ML estimates for known or invented materials.

compound, space group, case, theory, remark, result
rhombohedral AcBiAl2O6, "R3, no. 146", -, ML-r2SCAN+U, -, in-plane (ab) hole effective mass 2.08 mₑ
Ba2ScAg3Ge4, P-4m2, -, ML-r²SCAN, -, maximum plasma energy ħω_p 4.07 eV
LiCa2In, Fm-3m, -, ML-r²SCAN, -, cohesive energy 2.39 eV per atom
monoclinic Zn2Ru3O8, "C2/m, no. 12", -, ML-HSE06, -, predicted E_g^dir 1.67 eV
amorphous Ge0.65Si0.19Nb0.16O2.08, -, -, ML-r2SCAN+rVV10, a learned potential made the glass, cation coordination number (mean) 4.21
Im-3m Na(110) on I41/amd MoB(001), -, -, ML-r2SCAN+rVV10, -, CPD -1.78 eV
tetragonal Hf2VCr, "P4/mmm, no. 123", -, ML-r²SCAN, -, figure of merit ρ_0λ 17.7 ×10⁻¹⁶ Ω m²
tetragonal Pd9Sb2Te, "P4/mmm, no. 123", -, ML-r²SCAN, -, imaginary dielectric function ε_2 (interband only) at 1.25 eV 27.4
Am3Al5O12, Ia-3d, -, ML-HSE06, -, linear birefringence 0.002
P4/nmm HfSiS(001) on Pnma Ca2Sn(001), -, -, ML-r2SCAN+rVV10 with HSE06 band edges, this method failed a lab check, hole Schottky barrier -0.34 eV
orthorhombic vanadium oxyhydroxide (VO(OH)), "Pmn21, no. 31", -, ML-r2SCAN+U, -, vibrational free energy at 200 K 124.8 meV atom⁻¹
tetragonal RhMg4, "I4/m, no. 87", -, ML-r²SCAN, -, Young's modulus of elasticity 87 GPa
tetragonal Ag2GaBiS4, "I-4, no. 82", neutral missing silver atom (v_Ag), ML-r2SCAN+rVV10, -, vacancy-induced change in total magnetic moment 0.001 μ_B
Ti3Pd5 on diamond(111), -, -, ML-r2SCAN with HSE06 band edges, this method failed a lab check, hole Schottky barrier 1.35 eV
Y5Rh4Al4, I4/m, -, ML-r²SCAN, -, smallest intraband plasma frequency 2.25 eV
Ag4ZnIn7, P-3m1, -, ML-r²SCAN, -, width of the hyperbolic region 0.000 eV
tetragonal La2ScAu4Hf3, "P-4m2, no. 115", -, ML-r²SCAN, -, elastic constant C12 77 GPa
tetragonal ordered Al2CSe0.5S0.5, "I-4, no. 82", -, ML-r²SCAN, -, electron effective mass along the c axis 0.42 mₑ
La3Zn2In3, Immm, -, ML-r²SCAN, -, unscreened free-carrier plasma energy ħω_p 2.82 eV
La2TiO5, Pnma, "Al on Ti's site, in the growth that favours it most", ML-r2SCAN with HSE06 band edges, further charges may be stable, charge-state 0 formation energy (E_F at the VB maximum) 1.47 eV
triclinic Hf3Zr9O23, "P1, no. 1", -, ML-HSE06, -, predicted E_g^dir 1.87 eV
hexagonal Ge3F8, "P61, no. 169", -, ML-r²SCAN, -, predicted hydrostatic deformation potential of the gap (dE_g/dlnV) -0.14 eV
cubic Cs2HgS, "Fm-3m, no. 225", -, ML-r2SCAN+rVV10, -, E(VB) − E(VB−1) 0.157 eV
Ge/Hg0.0625Cd0.9375S0.8125Se0.0625Te0.125 on InP(001), -, -, ML-HSE06 + SOC, -, predicted band gap of Ge 0.321 eV